# Properties predicted by machine learning for possibly hypothetical materials (not first-principles results)

According to ML-r2SCAN+rVV10, amorphous Ge37Ti29Si21Zr13 oxide (remark: a learned potential made the glass) has a density of 3.62 g/cm³.
At the ML-r2SCAN+rVV10 level, amorphous SiO2–P2O5–B2O3 (77.3 mol% SiO2, 13.5 mol% P2O5, 9.2 mol% B2O3) (remark: a learned potential made the glass) shows a density of 2.24 g/cm³.
According to ML-r2SCAN+rVV10, amorphous WO3–SiO2–TiO2–ZnO (51 mol% WO3, 37 mol% SiO2, 8 mol% TiO2, 4 mol% ZnO) (remark: a learned potential made the glass) has a density of 4.26 g/cm³.
At the ML-r2SCAN+rVV10 level, amorphous Zr0.65Hf0.35O1.41N0.4 (remark: a learned potential made the glass) shows a density of 7.05 g/cm³.
At the ML-r2SCAN+rVV10 level, amorphous Ta2O5–SnO2 (37 mol% Ta2O5, 63 mol% SnO2) (remark: a learned potential made the glass) shows a density of 7.23 g/cm³.
According to ML-r2SCAN+rVV10, amorphous B2O3–TeO2–WO3 (62.6 mol% B2O3, 22.8 mol% TeO2, 14.6 mol% WO3) (remark: a learned potential made the glass) has a density of 3.23 g/cm³.
At the ML-r2SCAN+rVV10 level, amorphous Si39La28Y22P11 oxide (remark: a learned potential made the glass) shows a density of 4.35 g/cm³.
At the ML-r2SCAN+rVV10 level, amorphous Nb12Si61Se27 (at.%) (remark: a learned potential made the glass) shows a density of 3.66 g/cm³.
According to ML-r2SCAN+rVV10, amorphous SiO2–La2O3–K2O (84.4 mol% SiO2, 8.7 mol% La2O3, 6.9 mol% K2O) (remark: a learned potential made the glass) has a density of 2.98 g/cm³.
At the ML-r2SCAN+rVV10 level, amorphous Si0.68B0.27Mg0.05O0.57N0.83 (remark: a learned potential made the glass) shows a density of 2.59 g/cm³.
According to ML-r2SCAN+rVV10, amorphous Ga2O3–HfO2 (39.9 mol% Ga2O3, 60.1 mol% HfO2) (remark: a learned potential made the glass) has a density of 7.20 g/cm³.
At the ML-r2SCAN+rVV10 level, amorphous Si0.5Al0.36P0.14O1.28N0.4 (remark: a learned potential made the glass) shows a density of 2.72 g/cm³.